ML-r²SCAN predicts that V₂Ca₂Zn [C2/m] has a plasma frequency of 1.95 eV.

ML-r²SCAN gives BaNiPdAs₂ [Pm] an electron-phonon resistivity at 300 K of 41.6 micro-ohm cm.

ML-RPBE predicts that the (101̄2) face of Pd₂Fe₃Si [P6₃/mmc] has a CO adsorption energy using the revised PBE functional of Hammer, Hansen and Nørskov of -1.26 eV.

ML-r²SCAN predicts that KBS4O14 [Cc] (at 300 K) has a lattice thermal conductivity without isotope scattering of 0.87 W m⁻¹ K⁻¹.

an ML model of the study of adsorption in HSE06 (starting from r²SCAN's structures) predicts that the (001) face of SnCo₂P₂ [I4/mmm] has an energy of nitrogen adsorption with the Heyd–Scuseria–Ernzerhof (HSE06) functional of 0.74 eV.

ML-r²SCAN+rVV10 gives Rb2CeO3 [C2/m] a hole effective mass mh* of 4.5 m_e.

ML-r²SCAN+rVV10 predicts that a-Al₂₁.₆Lu₁₈.₄O₆₀ (remark: a learned potential made the glass) has a Young's modulus of elasticity of 128 GPa.

ML-r²SCAN+rVV10 predicts that RbNaThS₃ [Cmcm] has a CBM effective mass of 1.09 m_e.